Surrogate-model predictions

According to ML-estimated r2SCAN+rVV10, Ce(001) on BaO-terminated cubic perovskite-structured BaSnO3(001) (remark: this method failed a lab check: a work of adhesion's change between two substrates) has a reversible work per unit area to separate the interface into two free surfaces of 1.2 J/m2.

According to ML-estimated r2SCAN+rVV10, CrB(010)/MgGeO3(110) (remark: this method failed a lab check: work of separation) has a work per unit area to separate the interface into two free surfaces of 1.5 J/m2.

According to ML-estimated r2SCAN+rVV10, MgAu(111)/Pd3Te2(110) has a work per unit area to separate the interface into two free surfaces of 2 J/m2.

According to ML-estimated r2SCAN+rVV10, Cmcm ScGe(010) on Pm-3n Nb3Te(100) has a work per unit area to separate the interface into two free surfaces of 2.4 J/m2.

At the ML-estimated r2SCAN+rVV10 level, β-Co(100)/TiSi(110) shows a work per unit area to separate the interface into two free surfaces of 4.1 J/m2.

According to ML-estimated r2SCAN+rVV10, Ga(001)/AlTaO4(001) (remark: this method failed a lab check: work of separation) has a work per unit area to separate the interface into two free surfaces of 0.5 J/m2.

At the ML-estimated r2SCAN+rVV10 level, Pbcn Mo2C(101) on P63/mmc Pt2B(10-10) shows a work per unit area to separate the interface into two free surfaces of 4.1 J/m2.

At the ML-estimated r2SCAN+rVV10 level, Ge4As2Te7(0001)/CaSO4(001) shows a work per unit area to separate the interface into two free surfaces of 0.2 J/m2.

According to ML-estimated r2SCAN+rVV10, P-3m1 SiTe2(01-11) on Pm-3m TiRu(100) has a work per unit area to separate the interface into two free surfaces of 3.7 J/m2.

At the ML-estimated r2SCAN+rVV10 level, Fm-3m NiSi2(111) on P-3m1 CaCd2As2(0001) (remark: this method failed a lab check: work of separation) shows a work per unit area to separate the interface into two free surfaces of 1 J/m2.

At the ML-estimated r2SCAN+rVV10 level, PdCoO2(0001)/V2O5(001) (remark: this method failed a lab check: work of separation) shows a work per unit area to separate the interface into two free surfaces of 1.5 J/m2.

According to ML-estimated r2SCAN+rVV10, Mo(111)/WP2(111) has a work per unit area to separate the interface into two free surfaces of 4 J/m2.